Compound; Space group; Case; Functional; Remark; Result
Ti4Cu5PdO14; C2/c; at T = 300 K; ML-r2SCAN+U; -; phonon thermal conductivity of the isotopically pure crystal 5.2 W m⁻¹ K⁻¹
Li2SiN2; P21/c; -; ML-r2SCANh; -; static dielectric constant 9.9
GdTaTiO6; Cmc21; -; ML-r2SCAN+rVV10; -; K_0 169 GPa
La8PdAu4; R-3m; -; ML-PBEsol; -; ρ(300 K) 149 μΩ·cm
amorphous Zr40Hf25Y21La14 oxide; -; -; ML-r2SCAN+rVV10; a learned potential made the glass; modulus of elasticity in tension 125 GPa
3C-SiC with an a-AlPO4 overlayer; -; -; ML-r2SCAN with hybrid band edges; "a learned potential made the glass; this method failed a lab check"; conduction band offset E_c(AlPO4) − E_c(3C-SiC) 3.45 eV
Zr4MoN2; I4/mmm; -; ML-r²SCAN; -; estimated E_g 0.00 eV
MgTiV2O8; C2/m; -; ML-r²SCAN; -; electronic contribution to the dielectric constant 4.49
lanthanum diselenide; P21/c; N on the Se site; ML-r2SCAN+rVV10 with HSE06 band edges; further charges may be stable; (+/0) CTL above the VBM 0.01 eV
Nb2AlC(0001) (P63/mmc) on top of Si(110) (Fd-3m), lattice match 2; -; -; ML-r2SCAN+rVV10; this method failed a lab check; work of separation 4.12 J m-2
amorphous Y55Zr19Si16La10 oxide; -; -; ML-r2SCAN with HSE06's shift; "a learned potential made the glass; this method failed a lab check"; estimated Tauc-plot optical bandgap 5.47 eV
Ta3Po4Te8; P-1; -; ML-r²SCAN; -; shear modulus 12.4 GPa
MgGa2TiO6; Imma; -; ML-r²SCAN; without LO-TO splitting; top zone-centre optical mode 770 1/cm
iridium diphosphide; P21/c; S on the P site; ML-r2SCAN with HSE06 band edges; further charges may be stable; (+/0) CTL above the VBM 1.13 eV
Be4AlAsSe4 (110) surface; Cmc21; -; ML-r²SCAN; -; E_vac − E_VBM 6.00 eV
MgTe0.0625Se0.9375–Ga0.5625Al0.4375As heterointerface grown on ZnSe0.3125Te0.6875(110); -; -; ML-HSE06 with spin–orbit coupling; this method failed a lab check; conduction band offset E_c(Al0.4375Ga0.5625As) − E_c(MgSe0.9375Te0.0625) -0.53 eV
Ti3V2C5 (10-110) surface; R-3m; -; ML-RPBE; -; RPBE adsorption energy of H -0.13 eV
amorphous Sn41La39Ge16In4 oxide; -; -; ML-r2SCAN+rVV10; a learned potential made the glass; ΔE_form -2.51 eV/atom
weberite-type Y3TaO7; C2221; Ta–Y antisite pair, charge: 0; ML-r²SCAN; -; formation energy of a close antisite pair 1.63 eV
aluminum orthotantalate; C2/m; -; ML-r2SCAN+rVV10; -; E_form -3.26 eV/atom
a-Al-Y-O-N (cation ratio Al:Y = 57:43, N/(N+O) = 0.34); -; -; ML-r²SCAN; a learned potential made the glass; estimated E_g (with band tails) 2.99 eV
SrAgO2; C2/m; neutral O vacancy, at the O-rich extreme; ML-r²SCAN; -; formation enthalpy 1.69 eV
Ca7Y24Fe21Si4Au4; P63mc; -; ML-r²SCAN; -; estimated E_g 0.00 eV
Lu2Zn5Ga2CoAu2; C2/m; -; ML-r²SCAN; -; E_form -0.39 eV/atom